ML-r²SCAN with HSE06 band edges predicts that Li on Cd's site in Cd6Si2Sn3Ru2O20 in Cmm2 (in the growth that favours it most) (remark: further charges may be stable) has a formation energy (EF = Eg/2) of 0.55 eV.
ML-r²SCAN with HSE06 band edges predicts that an Al_Zn center in hexagonal ZnO in No. 186 (under the most favorable growth conditions for the defect) (remark: further charges may be stable) has a formation energy (EF = Eg/2) of -1.15 eV.
ML-r²SCAN+rVV10 with HSE06 band edges predicts that a V_Zn center in monoclinic Zn₂As₂S₆ in No. 12 (under the most favorable growth conditions for the defect) (remark: further charges may be stable) has a formation energy (EF = Eg/2) of 0.43 eV.
an ML model of the study of a defect (r²SCAN, against HSE06's band edges) predicts that a Ca_Y center in monoclinic YWN₃ in No. 15 (remark: further charges may be stable) has an E_form (mid-gap Fermi level, growth conditions favoring the defect) of 1.31 eV.